Ag3Ba2In3Te8 (space group P-4, No. 81) by ML-QSGW → predicted bandgap energy 1.92 eV
TaIr3(100) on hexagonal silicon nitride (10-10), fit 3 by ML-r²SCAN+rVV10 (remark: this method failed a lab check) → separation work 3.48 J m⁻²
Pm-3m K3OI(100) on P4/nmm BaHfN2(001) by ML-r²SCAN+rVV10 with HSE06 band edges → valence band step from BaHfN2 to K3OI -1.39 eV
YMn3Al9 (space group C2/m, No. 12) by ML-DFT (r2SCAN) → predicted bandgap energy 0.00 eV
Zn3TeSe2 (space group Cc, No. 9), Se_i defect, under the most favorable growth conditions for the defect by ML-r²SCAN+rVV10 with HSE06 band edges (remark: further charges may be stable) → formation energy for E_F in the middle of the band gap 2.86 eV
amorphous Ge–Te–S (23 at.% Ge, 51 at.% Te and 26 at.% S) by ML-DFT (r2SCAN) (remark: a learned potential made the glass) → low-frequency dielectric constant 17.1
Nb4N5 on ZnO(000-1) by ML-DFT (r2SCAN) → specific interface energy γ_i -0.62 J m⁻²
amorphous Y–C–N (66 at.% Y, 13 at.% C and 21 at.% N, ρ = 2.445 g/cm³) by ML-r²SCAN+rVV10 (remark: a learned potential made the glass) → formation energy per atom -0.70 eV atom⁻¹
LuB2 on ZnS(001) by ML-DFT (r2SCAN) → specific interface energy γ_i 0.00 J m⁻²
InTcCl2F5 (space group Imma) by ML-r²SCAN+rVV10 → hole mass 7.2 m_e
amorphous Ge–As–Se (35 at.% Ge, 37 at.% As and 28 at.% Se) by ML-r²SCAN+rVV10 (remark: a learned potential made the glass) → formation energy per atom -0.01 eV atom⁻¹
Cs3Mg4Ni2SbO9 (space group Fmm2, No. 42), H_i defect, under the most favorable growth conditions for the defect by ML-r²SCAN with HSE06 band edges (remark: further charges may be stable) → formation energy for E_F in the middle of the band gap 1.04 eV
β-Al0.5In0.25Ga1.25O3/β-Al1.25In0.25Ga0.5O3 heterostructure, (−201) orientation, at the in-plane lattice constant of β-Al1.5Ga0.5O3 by an ML model of a dielectric-dependent hybrid with spin–orbit coupling (remark: this method failed a lab check) → conduction band step from β-Al0.5In0.25Ga1.25O3 to β-Al1.25In0.25Ga0.5O3 0.54 eV
Mg2TaS2O2 (space group P-1, No. 2) by ML-DFT (r2SCAN) → direction-averaged coefficient of linear thermal expansion (CLTE) at room temperature 10.1 ×10⁻⁶ K⁻¹
ScCr2In2RhO9 (space group R-3) by ML-DFT (r2SCAN) → predicted bandgap energy 2.08 eV
C (space group P6_3/mmc, No. 194), dilute-limit Ru incorporation by ML-r²SCAN+rVV10 → ΔH_sol (elemental solute reference) 5.32 eV
Rb2K3InO6 (space group C2/m, No. 12) by ML-DFT (r2SCAN) → hole mass 7.9 m_e
Pnna SnWO4(010) on R-3m MgCN2(01-12) by ML-r²SCAN+rVV10 (remark: this method failed a lab check) → separation work 0.32 J m⁻²
SrV2NiAsO8 (space group R3m), Mn on Ni's site by ML-hybrid DFT (HSE06) (remark: further charges may be stable) → ε(0/−) − E_v 2.71 eV
Co3Si5Ru14C2 (space group R3m) by ML-hybrid DFT (HSE06) → predicted bandgap energy 0.00 eV
Ca2MgTa2PN5 (space group Cm) by ML-DFT (r2SCAN) → static dielectric constant ε_0 24.5
Nb4AlGa5SnGe4 (space group P-1, No. 2) by ML-DFT (r2SCAN) → ω_p 2.30 eV
ZrPd8 (space group I4/mmm, No. 139) by ML-DFT (r2SCAN) → shear modulus of elasticity 59 GPa
MnFe2Rh3 (space group I4mm, No. 107), (110) facet by ML-RPBE → RPBE-calculated oxygen adsorption energy ΔE_O* -0.16 eV
amorphous As–Se–S (38 at.% As, 8 at.% Se and 54 at.% S) by ML-hybrid DFT (HSE06) (remark: a learned potential made the glass) → predicted bandgap without tail states 2.60 eV
Mg2Mo3O8 (space group P6_3mc, No. 186), Nd_Mg defect by ML-hybrid DFT (HSE06) (remark: further charges may be stable; 4f levels left out) → ε(+/0) − E_v 2.29 eV
LaRhO3 (space group Pnma), F on O's site by ML-r²SCAN with HSE06 band edges (remark: further charges may be stable) → ε(+/0) − E_v 1.59 eV
amorphous SiLaON (25.7 at.% Si, 13.3 at.% La, 40.3 at.% O and 20.7 at.% N) by ML-hybrid DFT (HSE06) (remark: a learned potential made the glass) → predicted E_g including tail states 4.34 eV
Sr4Cu2Te4Pb3O22 (space group C2/c, No. 15) by ML-DFT (r2SCAN) → direction-averaged coefficient of linear thermal expansion (CLTE) at room temperature 9.7 ×10⁻⁶ K⁻¹
LiBe11NbO13 (space group P3m1, No. 156) by ML-DFT (r2SCAN) → electronic dielectric constant 3.68
amorphous Si38Ga62 by ML-hybrid DFT (HSE06) (remark: a learned potential made the glass) → predicted bandgap without tail states 1.99 eV
ZnUO4 (space group Pna2_1, No. 33) by ML-DFT (r2SCAN) → electronic dielectric constant 5.00